Machine-learning estimates.

At the ML-r²SCAN+rVV10 with HSE06 band edges level, a Pt(100)/AlInAs₂(001) [zincblende (100)] Schottky contact (remark: this method failed a lab check) shows a ΦBn of 0.7 eV. According to ML-r²SCAN+rVV10 with HSE06 band edges, an Al(110)/YVO₄(110) Schottky contact (remark: this method failed a lab check) has a ΦBn of 0.3 eV. According to ML-r²SCAN+rVV10 with HSE06 band edges, a ZrTe₃(001)/KLaO₂(101̄4) Schottky contact (remark: this method failed a lab check) has a ΦBn of 4.2 eV. At the ML-r²SCAN+rVV10 with HSE06 band edges level, I4/mcm Co2B(101) on F-43m BP(100) (remark: this method failed a lab check) shows a ΦBn of 1.3 eV. According to ML-r²SCAN+rVV10 with HSE06 band edges, a ZrTe₂(0001)/Ag₂BaS₂(101̄1) Schottky contact, lattice match 3 (remark: this method failed a lab check) has a ΦBn of 1.6 eV. At the ML-r²SCAN+rVV10 with HSE06 band edges level, an Ag(111)/Na₂HgO₂(001) Schottky contact (remark: this method failed a lab check) shows a ΦBn of 1.5 eV. At the ML-r²SCAN+rVV10 with HSE06 band edges level, a Ni₃Sn₄(001)/K₂Te(110) Schottky contact (remark: this method failed a lab check) shows a ΦBn of 1.0 eV. According to ML-r²SCAN+rVV10 with HSE06 band edges, a TiAl₃(112)/cubic ZnF₂(110) Schottky contact (remark: this method failed a lab check) has a ΦBn of 1.0 eV. At the ML-r²SCAN+rVV10 with HSE06 band edges level, Fm-3m Au(111) on F-43m BAs(110) (remark: this method failed a lab check) shows a ΦBn of 1.3 eV. At the ML-r²SCAN+rVV10 with HSE06 band edges level, a TaMoN(001)/AgInS₂(101) Schottky contact, lattice match 4 (remark: this method failed a lab check) shows a ΦBn of 0.2 eV. According to ML-r²SCAN+rVV10 with HSE06 band edges, a PtSn(101̄0)/CaSb₂O₆(112̄0) Schottky contact (remark: this method failed a lab check) has a ΦBn of 1.2 eV. According to ML-r²SCAN+rVV10 with HSE06 band edges, a LiPd(101̄0)/BiAlO₃(112̄0) Schottky contact (remark: this method failed a lab check) has a ΦBn of 0.9 eV. At the ML-r²SCAN+rVV10 with HSE06 band edges level, a PdCoO₂(011̄2)/Ba₂TiO₄(010) Schottky contact (remark: this method failed a lab check) shows a ΦBn of 3.7 eV. At the ML-r²SCAN+rVV10 with HSE06 band edges level, Pm-3m Pd3Sn(111) on Pbam Bi2Al4O9(001), fit 2 (remark: this method failed a lab check) shows a ΦBn of 1.9 eV. According to ML-r²SCAN+rVV10 with HSE06 band edges, a HfSi(110)/Rb₂O(111) Schottky contact (remark: this method failed a lab check) has a ΦBn of 1.9 eV. According to ML-r²SCAN+rVV10 with HSE06 band edges, a Ti₃AlC₂(0001)/BAs(111)A Schottky contact, lattice match 3 (remark: this method failed a lab check) has a ΦBn of 1.0 eV. According to ML-r²SCAN+rVV10 with HSE06 band edges, a CuAl(112̄)/YTaO₄(001) Schottky contact (remark: this method failed a lab check) has a ΦBn of 0.8 eV. According to ML-r²SCAN+rVV10 with HSE06 band edges, a Rh(100)/CaH₂(011) Schottky contact (remark: this method failed a lab check) has a ΦBn of 1.1 eV. At the ML-r²SCAN+rVV10 with HSE06 band edges level, a PdCoO₂(011̄2)/trigonal SiO₂(011̄1) Schottky contact (remark: this method failed a lab check) shows a ΦBn of 4.1 eV. At the ML-r²SCAN+rVV10 with HSE06 band edges level, Fm-3m TiN(100) on P-3m1 Mg3Nb6O11(0001) (remark: this method failed a lab check) shows a ΦBn of 0.5 eV. At the ML-r²SCAN+rVV10 with HSE06 band edges level, P4/mbm YB4(001) on Pca21 ZrO2(100) (remark: this method failed a lab check) shows a ΦBn of 1.2 eV. At the ML-r²SCAN+rVV10 with HSE06 band edges level, P-62m TaN(10-10) on Cmc21 BaZnF4(010) (remark: this method failed a lab check) shows a ΦBn of 0.7 eV. At the ML-r²SCAN+rVV10 with HSE06 band edges level, a TaB₂(101̄2)/tetragonal ZrO₂(101) Schottky contact (remark: this method failed a lab check) shows a ΦBn of 1.6 eV. According to ML-r²SCAN+rVV10 with HSE06 band edges, a MgPd(100)/TiS₂(0001) Schottky contact (remark: this method failed a lab check) has a ΦBn of 0.2 eV.